Machine-learning estimates for materials that may not exist:

trigonal selenium (Se) (No. 152), H interstitial (Hᵢ) by ML-r2SCAN+rVV10 with HSE06 band edges (remark: further charges may be stable) → donor level (0/+1) above E_v 0.66 eV
orthorhombic Ba4 O10 Ti3 (No. 42), vanadium substituting for Ti by ML-HSE06 hybrid DFT (remark: further charges may be stable) → donor level (0/+1) above E_v 2.02 eV
tetragonal Al1 Au1 Hg2 S4 (No. 121), Y substituting for Hg (YHg) by ML-HSE06 hybrid DFT (remark: further charges may be stable) → donor level (0/+1) above E_v 1.05 eV
YB3O6 (Cccm), B vacancy by ML-HSE06 hybrid DFT (remark: further charges may be stable) → donor level (0/+1) above E_v 1.34 eV
tetragonal neodymium tantalate (NdTaO₄) (No. 82), W substituting for Ta (WTa) by ML-r2SCAN+rVV10 with HSE06 band edges (remark: further charges may be stable; 4f levels left out) → donor level (0/+1) above E_v 4.21 eV
hexagonal molybdenum(IV) sulfide (MoS₂) (No. 194), Sn substituting for S (SnS) by ML-HSE06 hybrid DFT (remark: further charges may be stable) → donor level (0/+1) above E_v 0.20 eV
rhombohedral Bi1 La3 S6 (No. 148), vacancy on the S sublattice (VS) by ML-HSE06 hybrid DFT (remark: further charges may be stable) → donor level (0/+1) above E_v 1.96 eV
cubic Al27 As1 P26 (No. 216), O substituting for As (OAs) by ML-r2SCAN with HSE06 band edges (remark: further charges may be stable) → donor level (0/+1) above E_v 1.70 eV
orthorhombic As1 B4 P3 (No. 31), antisite As on the B sublattice (AsB) by ML-HSE06 hybrid DFT (remark: further charges may be stable) → donor level (0/+1) above E_v 1.17 eV
monoclinic Bi1 Mg1 O5 V1 (No. 14), Li substituting for Mg (Li_{Mg}) by ML-r2SCAN with HSE06 band edges (remark: further charges may be stable) → donor level (0/+1) above E_v 0.60 eV
MgGa2GeN4 (I-42m), Al on Mg's site by ML-r2SCAN with HSE06 band edges (remark: further charges may be stable) → donor level (0/+1) above E_v 3.45 eV
cubic magnesium silicide (Mg₂Si) (No. 225), Al substituting for Mg (AlMg) by ML-r2SCAN with HSE06 band edges (remark: further charges may be stable) → donor level (0/+1) above E_v 0.55 eV
tetragonal zinc silicon arsenide (ZnSiAs₂) (No. 122), Au substituting for Zn (AuZn) by ML-HSE06 hybrid DFT (remark: further charges may be stable) → donor level (0/+1) above E_v 0.10 eV
tetragonal C4 Si5 (No. 115), vacancy on the C sublattice (VC) by ML-HSE06 hybrid DFT (remark: further charges may be stable) → donor level (0/+1) above E_v 1.09 eV
monoclinic gallia (Ga₂O₃) (No. 12), vanadium substituting for Ga by ML-HSE06 hybrid DFT (remark: further charges may be stable) → donor level (0/+1) above E_v 2.29 eV
monoclinic In1 Mg1 P2 Rb1 (No. 12), vacancy on the P sublattice (VP) by ML-HSE06 hybrid DFT (remark: further charges may be stable) → donor level (0/+1) above E_v 1.30 eV